Read every value below as a machine-learned estimate of what the stated method would give, not as a calculation or measurement. Some random noise has been added.

The ML-predicted r2SCAN impurity-modified work of separation for Re(0001) deposited over Zr at 0.85 monolayer coverage on MoO2(-101) (tugarinovite structure) (remark: not checked against measurements) is 4.2 J/m2.
The ML-predicted r2SCAN functional places the film-substrate work of separation (including relaxation, with the impurity remaining on the surface where it is more stable) for the Co(0001)/MgGa2O4(001) (spinel structure) interface with H at 1/2 monolayer coverage (remark: not checked against measurements) at 0.32 J/m².
For an overlayer of Cu(111) on rock salt-type ZrN(110) with 0.18 ML of Cl at the buried interface (remark: this method has passed no lab check, and failed one on pairs that react), the work of separation after relaxation expected from ML-predicted r2SCAN+rVV10 is about 0.37 J/m².
Here the pairing energy (isolated neutral defects minus neutral pair, positive if bound) for the nearest-neighbour configuration of the Hf interstitial and the O_i defect in LaAlO3 (R-3c) is given by ML-predicted HSE06 as about 5.8 eV.
